PdSeO₄ (C2/c), Cl(O) center by ML-r²SCAN with HSE06 band edges (remark: further charges may be stable) -> (0/+) charge transition level above the VBM 0.68 eV
MoNiCuAl (P-6m2) by ML-DFT (r2SCAN) -> plasma frequency ω_p 4.50 eV
Y₇Zn₇FeGe₁₁P₁₈ (F-43m) by ML-DFT (r2SCAN) (remark: without LO-TO splitting) -> highest phonon wavenumber at q = 0 (without LO–TO splitting) 371 1/cm
Ga₂S₃ (C2/c) by ML-DFT (r2SCAN) -> estimated E_g 2.13 eV